| crystal | space group | theory | bulk modulus [GPa] |
|---|---|---|---|
| YBi2O4N | P21/c | ML-r2SCAN | 60 |